Task: estimate the ML-r²SCAN with HSE06 band edges result for Ti3Pd5 on ZnO(0001) (remark: this method failed a lab check).
Answer: ΦBn -0.7 eV

Task: estimate the ML-r²SCAN with HSE06 band edges result for an YIn contact to Si(111), with Te segregated at the interface (remark: this method failed a lab check).
Answer: ΦBn 0.3 eV

Q: What does ML-r²SCAN with HSE06 band edges give for a MoAl5 contact to Ge(110) (remark: this method failed a lab check)?
A: The ΦBn is 0.5 eV.

Q: What does ML-r²SCAN with HSE06 band edges give for a HfNi2Si2 contact to Ga2AsSb(001) (remark: this method failed a lab check)?
A: The ΦBn is 0.2 eV.

Task: estimate the ML-r²SCAN with HSE06 band edges result for a Ni3Sb contact to AlSb(001) (remark: this method failed a lab check).
Answer: ΦBn 1.0 eV

Q: What does ML-r²SCAN with HSE06 band edges give for a ReO3 contact to Ge(001) (remark: this method failed a lab check)?
A: The ΦBn is 0.5 eV.

Q: What does ML-r²SCAN with HSE06 band edges give for a TiSb2 contact to 3C-SiC(001) (remark: this method failed a lab check)?
A: The ΦBn is 0.3 eV.

Q: What does ML-r²SCAN with HSE06 band edges give for an Ag3Sn contact to β-Ga2O3(100) (remark: this method failed a lab check)?
A: The ΦBn is 0.5 eV.

Task: estimate the ML-r²SCAN with HSE06 band edges result for Ti3SiC2 on ZnS(110) (remark: this method failed a lab check).
Answer: ΦBn 1.1 eV

Q: What does ML-r²SCAN with HSE06 band edges give for Pt3Sn on AlGaSb2(001) (remark: this method failed a lab check)?
A: The ΦBn is 0.5 eV.

Task: estimate the ML-r²SCAN with HSE06 band edges result for an Er5Ga3 contact to H-terminated diamond(001) (remark: this method failed a lab check; 4f levels left out).
Answer: ΦBn 3.7 eV

Q: What does ML-r²SCAN with HSE06 band edges give for an Au5Sn contact to BeTe(001) (remark: this method failed a lab check)?
A: The ΦBn is 1.8 eV.

Task: estimate the ML-r²SCAN with HSE06 band edges result for CoSi2 on ZnO(0001) (remark: this method failed a lab check).
Answer: ΦBn -0.8 eV

Task: estimate the ML-r²SCAN with HSE06 band edges result for Ta5As4 on SiGe(110) (remark: this method failed a lab check).
Answer: ΦBn 0.7 eV

Task: estimate the ML-r²SCAN with HSE06 band edges result for a Ni4B3 contact to Ge(111) (remark: this method failed a lab check).
Answer: ΦBn 0.6 eV

Q: What does ML-r²SCAN with HSE06 band edges give for a V3Ir contact to ZnO(10-10) (remark: this method failed a lab check)?
A: The ΦBn is -0.1 eV.

Task: estimate the ML-r²SCAN with HSE06 band edges result for a TiRu contact to β-Ga2O3(001) (remark: this method failed a lab check).
Answer: ΦBn -0.1 eV

Q: What does ML-r²SCAN with HSE06 band edges give for a Hf5Sn3 contact to BAs(110) (remark: this method failed a lab check)?
A: The ΦBn is 1.3 eV.

Task: estimate the ML-r²SCAN with HSE06 band edges result for a NbS contact to α-Ga2O3(0001) (remark: this method failed a lab check).
Answer: ΦBn 1.1 eV

Q: What does ML-r²SCAN with HSE06 band edges give for a NiGa contact to AlGaN2(000-1) (remark: this method failed a lab check)?
A: The ΦBn is 1.8 eV.

Q: What does ML-r²SCAN with HSE06 band edges give for Pd2As on InAlAs2(110) (remark: this method failed a lab check)?
A: The ΦBn is 0.6 eV.

Q: What does ML-r²SCAN with HSE06 band edges give for Pd2B on 6H-SiC(0001) (remark: this method failed a lab check)?
A: The ΦBn is 1.3 eV.

Q: What does ML-r²SCAN with HSE06 band edges give for a LuB2 contact to diamond(110) (remark: this method failed a lab check)?
A: The ΦBn is 4.2 eV.

Task: estimate the ML-r²SCAN with HSE06 band edges result for a PdIn contact to CdSe(0001) (remark: this method failed a lab check).
Answer: ΦBn 0.0 eV

Q: What does ML-r²SCAN with HSE06 band edges give for a MoRh3 contact to AlGaN2(000-1) (remark: this method failed a lab check)?
A: The ΦBn is 2.1 eV.

Q: What does ML-r²SCAN with HSE06 band edges give for a Zr2Ag contact to ZnO(0001) (remark: this method failed a lab check)?
A: The ΦBn is -0.3 eV.

Task: estimate the ML-r²SCAN with HSE06 band edges result for an ErGa3 contact to In2AsP(110) (remark: this method failed a lab check; 4f levels left out).
Answer: ΦBn -0.2 eV

Q: What does ML-r²SCAN with HSE06 band edges give for a ZrNi2Si2 contact to InAlAs2(001) (remark: this method failed a lab check)?
A: The ΦBn is 0.6 eV.

Q: What does ML-r²SCAN with HSE06 band edges give for a WN contact to AlN(10-10) (remark: this method failed a lab check)?
A: The ΦBn is 2.6 eV.

Q: What does ML-r²SCAN with HSE06 band edges give for a ZrGa2 contact to Si(110) (remark: this method failed a lab check)?
A: The ΦBn is 0.3 eV.

Task: estimate the ML-r²SCAN with HSE06 band edges result for a PdBi2 contact to CdSe(000-1) (remark: this method failed a lab check).
Answer: ΦBn 0.2 eV

Task: estimate the ML-r²SCAN with HSE06 band edges result for a ScPd2Ga contact to Si(001), with Al segregated at the interface (remark: this method failed a lab check).
Answer: ΦBn 0.4 eV